CaPtAs2 (space group Cmcm) by ML-DFT (r2SCAN) -> universal elastic anisotropy index 1.30
Ta6InSbAs6P6O48 (space group R3) by ML-hybrid DFT (HSE06) -> refractive index 1.75